At the ML-r2SCAN level, amorphous Fe40In25Ge25Ga10 oxide (remark: a learned potential made the glass) shows a static dielectric constant of 12.6.